formula; space group; system; theory; defect formation energy E_form of a closely spaced antisite pair [eV]
LaY3Mg; C2/m; Y and Mg on each other's sites, charge: 0; ML-DFT (r2SCAN); 0.44
FeGd2Mn; I-4; Gd/Mn site exchange, charge: 0; ML-DFT (r2SCAN); 1.36
O6SnTa2; P-1; Sn/Ta site exchange, charge: 0; ML-r²SCAN+rVV10; 2.62
Ba11MgO16Sr4; I4/mmm; Sr/Mg site exchange, charge: 0; ML-DFT (r2SCAN); -0.03
Mn3Ni2Zn; P4/mmm; Zn and Ni on each other's sites, charge: 0; ML-DFT (r2SCAN); 0.21
GaN6Ta3; P21/m; Ta/Ga site exchange, charge: 0; ML-DFT (r2SCAN); 0.99
ZnMoSeO6; P21212; Se and Zn on each other's sites, charge: 0; ML-r²SCAN+rVV10; 2.44
Co3W; P-6m2; Co/W site exchange, charge: 0; ML-DFT (r2SCAN); -0.20